These calculated values have been blurred a little, so none is exact.

Entry for Ta on Hf's site next to Y on Zr's site in HfZrO4 (Pc, an ordered alloy) (remark: some electrons of Ta_Hf–Y_Zr(-4) may be the host's own; some electrons of Ta_Hf–Y_Zr(-5) may be the host's own; Ta_Hf–Y_Zr(-5) may not be converged): approximate r2SCAN (-4/-5) defect level above the top of the valence band = 4.92 eV.
Q: What is the approximate r2SCAN (+2/-2) defect level above the top of the valence band for N on Te's site next to P on Te's site in ZnTe (F-43m) (remark: the host may rearrange around N_Te–P_Te(+2))? A: about -0.15 eV.
Next is a vacancy–N defect pair ($\mathrm{V_{Y}}$–$\mathrm{N_{O}}$) in cubic yttrium oxide (#206) (remark: N_O–v_Y(-4) may not be converged), where approximate r2SCAN puts the (-3/-4) defect level above the top of the valence band at about 3.29 eV.
Within approximate HSE06, the (-1/-2) defect level above the top of the valence band for a Li–In defect pair ($\mathrm{Li_{Ga}}$–$\mathrm{In_{Ga}}$) in beta-gallium oxide (#12) comes to about 1.54 eV.
Note on a Ta–Al defect pair ($\mathrm{Ta_{Hf}}$–$\mathrm{Al_{Hf}}$) in ferroelectric orthorhombic hafnium oxide (remark: some electrons of Al_Hf–Ta_Hf(-6) may be the host's own; Al_Hf–Ta_Hf(-6) may not be converged; some electrons of Al_Hf–Ta_Hf(-8) may be the host's own; Al_Hf–Ta_Hf(-8) may not be converged): (-6/-8) defect level above the top of the valence band with approximate HSE06 is about 5.53 eV.
Question: For a vacancy–P defect pair ($\mathrm{V_{O}}$–$\mathrm{P_{Si}}$) in hafnon (hafnium silicate), what is the (+3/+1) defect level above the top of the valence band in approximate HSE06? Answer: 2.42 eV.
Next is Mg on Si's site next to Sn on Si's site in α-quartz SiO2 (P3221) (remark: the host may rearrange around Mg_Si–Sn_Si(0)), where approximate r2SCAN puts the (0/-1) defect level above the top of the valence band at 1.68 eV.
Our approximate PBE0 estimate of the (-4/-5) defect level above the top of the valence band for a Ta–N defect pair ($\mathrm{Ta_{Hf}}$–$\mathrm{N_{O}}$) in HZO (#7, ordered alloy structure) (remark: some electrons of N_O–Ta_Hf(-4) may be the host's own; some electrons of N_O–Ta_Hf(-5) may be the host's own; N_O–Ta_Hf(-5) may not be converged) is about 5.9 eV.
The approximate r2SCAN result for the (0/-1) defect level above the top of the valence band of a C–C defect pair ($\mathrm{C_{i}}$–$\mathrm{C_{Si}}$) in diamond cubic silicon is about 0.6 eV.
Based on approximate r2SCAN, the (+4/+2) defect level above the top of the valence band for a substitutional N impurity at the O site ($\mathrm{N_{O}}$) in beta-gallium oxide (#12) is estimated at about -0.54 eV.
Property: (-1/-2) defect level above the top of the valence band; system: a vacancy–Mg defect pair ($\mathrm{V_{P}}$–$\mathrm{Mg_{Ga}}$) in 3C-gallium phosphide; approximate HSE06 value: about 1.75 eV.
For a Si–O defect pair ($\mathrm{Si_{N}}$–$\mathrm{O_{N}}$) in beta-silicon nitride (#176), we find the approximate PBE0 (+2/0) defect level above the top of the valence band to be about 2.81 eV.
